Estimates from a network trained on simulations for materials that may not exist (not simulated directly).

ML-r2SCAN+rVV10 run on Fm-3m Au(111) on I4/mcm Mo5Si3(100) (remark: this method failed a lab check) finished: work of separation = 3.1 J/m²
ML-r2SCAN meta-GGA run on MgCa3 (C2) finished: formation energy = 0.0 eV per atom
ML-r2SCAN meta-GGA run on W in Ta at 700 K finished: free energy of segregation to grain boundaries = -0.1 eV
ML-r2SCAN meta-GGA run on La2Au4Ga3Sc (P-4m2) finished: plasma frequency = 3.6 eV
an ML model of a dielectric-dependent hybrid + SOC run on SrSnO3/CaTi0.5Zr0.5O3 interface, coherently strained to (001)-oriented NdGaO3 (remark: this method failed a lab check) finished: electron barrier from the first layer into the second = 0.6 eV
ML-r2SCAN meta-GGA run on NiGa2 (Cmcm), Ga and Ni on each other's sites, charge: 0 finished: energy to exchange two nearby atoms = 1.5 eV
ML-r2SCAN meta-GGA run on Cr5Sr3 (I4/mcm), neutral V_Cr, Cr-rich growth conditions finished: formation energy = 0.7 eV
ML-r2SCAN meta-GGA run on Fe93Ga2P5 amorphous alloy (remark: a learned potential made the glass; the modulus is about 15% above a fully relaxed glass's) finished: Young's modulus = 144 GPa
ML-r2SCAN meta-GGA run on BaSr2Hf2ZrF18 (P21) finished: estimated band gap = 7.1 eV
ML-r2SCAN+rVV10 with HSE06 band edges run on ZrC(100) contact to h-BN monolayer (remark: this method failed a lab check) finished: electron barrier = 2.4 eV
ML-GW (G0W0@r2SCAN) run on Ba2HgSe2 (Cmcm) finished: estimated band gap = 2.0 eV
ML-r2SCAN meta-GGA run on amorphous Fe58B24C13Ta5 (remark: a learned potential made the glass) finished: formation energy = 0.1 eV/atom